# Estimates from a network trained on simulations (not first-principles results)

amorphous niobium yttrium silicon oxide (Nb$_{0.71}$Y$_{0.24}$Si$_{0.05}$O$_{2.235}$) by ML-r²SCAN with HSE06's shift (remark: a learned potential made the glass; this method failed a lab check) => predicted optical band gap (Tauc) 4.3 eV
GaMn$_{3}$Y$_{2}$(10$\bar{1}$4) (space group R$\bar{3}$m) by ML-RPBE => O adsorption energy (RPBE) -2.4 eV
ZnBa$_{3}$Si$_{2}$ (space group P2$_{1}$/c), zinc antisite on the silicon site by ML-HSE06 hybrid DFT (remark: further charges may be stable) => (0/-1) level relative to the valence band maximum 0.6 eV
Rb2Li3I5 (space group I41/a) by ML-HSE06 hybrid DFT => predicted band-gap energy 5.0 eV
CaZn3S4 (space group Pmn21) by ML-r²SCAN+rVV10 => mean linear CTE at 300 K 6 10⁻⁶/K
Ti$_{6}$GePb$_{2}$ (space group P4/nmm) by ML-r2SCAN meta-GGA => intraband plasma frequency 2.0 eV
InAlN (In fraction 0.125)/InAlN (In fraction 0.375) heterostructure, strained to GaN (0001) by ML-HSE06 with spin–orbit coupling (remark: this method failed a lab check) => barrier height for holes going from In$_{0.125}$Al$_{0.875}$N to In$_{0.375}$Al$_{0.625}$N -0.5 eV
bismuth (space group R$\bar{3}$m), dilute solid solution of zinc by ML-r²SCAN+rVV10 => solution energy referenced to the solute's elemental chemical potential 0.9 eV
SnLa$_{2}$O$_{4}$ (space group P2$_{1}$) by ML-r²SCAN+rVV10 => m$_{h}$* 1.7 mₑ
fcc rhodium metal, dilute solid solution of selenium by ML-r2SCAN meta-GGA => solution energy referenced to the solute's elemental chemical potential 1.0 eV
ordered InAs$_{0.75}$P$_{0.25}$ (space group P$\bar{4}$3m), hydrogen interstitial by ML-HSE06 hybrid DFT (remark: further charges may be stable) => (+1/0) level relative to the valence band maximum 0.7 eV
amorphous yttrium strontium silicon oxide (Y$_{0.51}$Sr$_{0.32}$Si$_{0.17}$O$_{1.425}$) by ML-HSE06 hybrid DFT (remark: a learned potential made the glass) => predicted E$_{g}$ including tail states 4.8 eV
magnesium molybdate (space group Cmcm) by ML-HSE06 hybrid DFT => electronic dielectric constant 3.2
C$_{12}$H$_{8}$O$_{4}$N$_{2}$ (space group P$\bar{1}$) by ML-r²SCAN+rVV10 => CBM effective mass 4 mₑ
a-SiO$_{2}$/YbO_x/a-HfO$_{2}$ by ML-r2SCAN meta-GGA (remark: a learned potential made the glass; this method failed a lab check; the HfO2 is largely crystalline) => change in threshold voltage -0.25 V
NaSr6Ga6TaO18 (space group R-3) by ML-GW (G0W0 from r²SCAN) => predicted band-gap energy 5.9 eV
SnAl$_{2}$Pd$_{7}$ (space group I4/mmm) by ML-r2SCAN meta-GGA => shear elastic modulus 52 GPa
fcc potassium metal, dilute solid solution of phosphorus by ML-r2SCAN meta-GGA => solution energy referenced to the solute's elemental chemical potential -0.2 eV
ordered InAs$_{0.5}$P$_{0.5}$ (space group P$\bar{4}$m2), silicon substituting for phosphorus, in the growth that favours it most by ML-r²SCAN+rVV10 with HSE06 band edges (remark: further charges may be stable) => defect formation enthalpy with the Fermi energy at midgap 1.1 eV
PaK$_{3}$Ge$_{2}$Te$_{6}$ (space group C2/m), tellurium vacancy defect, in the growth that favours it most by ML-r²SCAN with HSE06 band edges (remark: further charges may be stable) => defect formation enthalpy with the Fermi energy at midgap 2.0 eV
Sr4Bi2ScAlO12 (space group P-1) by ML-r²SCAN+rVV10 => CBM effective mass 0.6 mₑ
ReRbF$_{8}$ (space group P4/nmm) by ML-r2SCAN meta-GGA => CBM effective mass 16 mₑ
amorphous C63Zr10Si21N6 at 3.133 g/cm³ by ML-r²SCAN+rVV10 (remark: a learned potential made the glass) => Young's modulus (Y) 345 GPa
GdHfF7 (space group P21) by ML-r²SCAN+U (remark: without LO-TO splitting) => highest phonon wavenumber at q = 0 (without LO–TO splitting) 649 cm^-1
PdMnS (space group Pnma) by ML-r2SCAN meta-GGA => intraband plasma frequency 1.3 eV
ordered ZnGe$_{0.4}$Si$_{0.6}$N$_{2}$(501) (space group C222) by ML-r2SCAN meta-GGA => VBM depth below vacuum 5.6 eV
amorphous Zn$_{0.9}$Ti$_{0.1}$O$_{1.1}$/GaN gate stack by ML-r²SCAN with hybrid band edges (remark: a learned potential made the glass; this method failed a lab check) => conduction-band offset ΔE$_{c}$ (Zn$_{0.9}$Ti$_{0.1}$O$_{1.1}$ minus GaN) -0.4 eV
Cs5(PO4)Te (space group P4/nmm) by ML-r2SCAN meta-GGA => m$_{h}$* 2.6 mₑ
V$_{2}$Zr$_{5}$Ca$_{3}$O$_{5}$(201) (space group Pbam) by ML-r2SCAN meta-GGA => fluorine adsorption energy calculated with the r²SCAN functional -3.1 eV
Al(111) on K-ended KMgF3(001) (cubic perovskite structure) by ML-r²SCAN+rVV10 with HSE06 band edges => n-SBH 3.7 eV
film of rhombohedral Tl$_{2}$O(0001) on cubic BaSnO$_{3}$(100), coincidence cell 2 by ML-r²SCAN+rVV10 with HSE06 band edges => barrier height for holes going from Tl$_{2}$O to BaSnO$_{3}$ 1.5 eV
Ge/CdMgS (Cd fraction 0.625) heterostructure, strained to GaAs (001) by ML-HSE06 with spin–orbit coupling (remark: this method failed a lab check) => barrier height for electrons going from Ge to Cd$_{0.625}$Mg$_{0.375}$S -0.2 eV